{"compound": "SnH4", "space_group": "P212121", "method": "ML-r2SCAN+rVV10", "CBM effective mass [mₑ]": 0.79}
{"compound": "Al2Si2O7", "space_group": "Pmna", "method": "ML-r2SCAN, without spin-orbit coupling, over all directions", "CBM effective mass [mₑ]": 0.47}
{"compound": "rhombohedral Ba2CaO3", "space_group": "R-3m", "method": "ML-DFT (r2SCAN)", "CBM effective mass [mₑ]": 0.60}
{"compound": "In3TcF7", "space_group": "P1", "method": "ML-r2SCAN+rVV10", "CBM effective mass [mₑ]": 6.4}
{"compound": "hexagonal Sr4Be3Si2SnO13", "space_group": "P63mc", "method": "ML-DFT (r2SCAN)", "CBM effective mass [mₑ]": 0.53}
{"compound": "CH8CuN2O5P2", "space_group": "C2/c", "method": "ML-r2SCAN+rVV10", "CBM effective mass [mₑ]": 28}
{"compound": "monoclinic GaTaF6", "space_group": "Cc", "method": "ML-DFT (r2SCAN)", "CBM effective mass [mₑ]": 9.2}
{"compound": "Fe4Nb2O9", "space_group": "Cc", "method": "ML-r2SCAN+U", "CBM effective mass [mₑ]": 5.0}
{"compound": "trigonal SrBe15O16", "space_group": "P3", "method": "ML-DFT (r2SCAN)", "CBM effective mass [mₑ]": 0.61}
{"compound": "GeSeS", "space_group": "C2/c", "method": "ML-DFT (r2SCAN)", "CBM effective mass [mₑ]": 0.66}
{"compound": "tetragonal MgCoF4", "space_group": "I4/mcm", "method": "ML-r2SCAN+U", "CBM effective mass [mₑ]": 15.0}
{"compound": "orthorhombic Mg12Zn3SeO17", "space_group": "Pbcn", "method": "ML-r2SCAN+rVV10", "CBM effective mass [mₑ]": 0.73}